Approximate values: calculated results with some random noise added.

With exchange and correlation described by approximate r2SCAN, the upper limit of the migration energy within the (2 0 -1) plane for gold interstitial migration in θ-Al2O3 (singly positive) is 2.3 eV.
Going by approximate r2SCAN, the upper limit on E_mig for 3D diffusion for V_Y-mediated Mg_Y diffusion in rhombohedral YOF (net charge -4) (remark: 1 of the search's elastic bands or relaxations gave no result, which could hide a lower path; The guest and the vacancy have formal charges of one sign, so they may repel, and be kept together only by the definition) should be 3.3 eV.
For P migration by the interstitial mechanism in WSe2 (P63/mmc, bulk 2H, charge 0, unpaired electrons: 1), approximate r2SCAN gives the upper limit on E_mig for 3D diffusion as 2.86 eV.
The upper limit on E_mig for 3D diffusion that approximate r2SCAN assigns to magnesium interstitial migration in rutile GeO2 (doubly positive) is 2.3 eV.
The approximate r2SCAN prediction for the upper limit on E_mig for 3D diffusion of La migration by the interstitial mechanism in InGaAs2 (P-4m2, ordered zinc-blende, charge +3) is 1.1 eV.
With approximate r2SCAN, the upper limit on E_mig for 3D diffusion for In migration by the interstitial mechanism in YOF (R-3m, rhombohedral, charge +1) is 2.9 eV.
Density functional theory with approximate r2SCAN puts the upper limit on E_mig for 3D diffusion for molybdenum interstitial migration in zircon-type ZrSiO4 (net charge +6) at about 3.28 eV.
